Machine-learning estimates, not calculations

crystal; symmetry; case; functional; remark; result
monoclinic ZrO2; P21/c; nearest-neighbour configuration of substitutional O on the Zr site and C on the O sublattice; surrogate HSE06; shallow levels aren't counted; E(+2/+1) − E_VBM 3.21 eV
4H-SiC; P63mc; single F atom replacing C immediately neighbouring Ba at a site normally held by Si; ML-predicted HSE06; shallow levels aren't counted; +3/+2 level relative to the VBM 0.15 eV
Hf0.5Zr0.5O2 in hafnia's polar orthorhombic form, with Hf and Zr in alternate (001) planes; -; phosphorus replacing an oxygen atom beside lanthanum replacing a hafnium atom; ML-predicted HSE06; shallow levels aren't counted; ε(+6/+4) − E_V 1.57 eV
wurtzite GaN; -; substitutional tungsten on the gallium sublattice beside selenium in place of one nitrogen atom; ML-predicted HSE06; shallow levels aren't counted; transition level above valence band (+4/+3) 0.63 eV
cubic BN; -; In on B's site next to Y on B's site; ML-HSE06; shallow levels aren't counted; E(+2/+1) − E_VBM 0.18 eV
rhombohedral LaAlO3; -; N_O-Si_O complex; ML-estimated HSE06; shallow levels aren't counted; ε(+1/-1) above the valence band maximum 3.14 eV
alpha-Al2O3; R-3c; F on O's site next to interstitial Co; estimated HSE06; shallow levels aren't counted; +2/+1 charge-state transition energy above the VBM 6.07 eV
rutile GeO2; P42/mnm; C on O's site next to Ti on Ge's site; estimated HSE06; shallow levels aren't counted; position of the +2/0 level above the VBM 1.91 eV
β-Si3N4; -; P_Si-Zr_Si complex; ML-predicted HSE06; shallow levels aren't counted; -1/-2 level, VBM-referenced 4.73 eV
tetragonal SrTiO3; I4/mcm; La on Sr's site next to interstitial N; estimated HSE06; shallow levels aren't counted; thermodynamic +3/+2 level above the valence band 1.38 eV
β-Ga2O3; C2/m; first-neighbour pair formed by the Ba-on-Ga substitution and the O interstitial; estimated HSE06; shallow levels aren't counted; ε(+1/0) − E_V 1.09 eV
silicon; -; single Na interstitial directly beside the Zn-on-Si substitution; surrogate HSE06; shallow levels aren't counted; thermodynamic 0/-1 level above the valence band 0.26 eV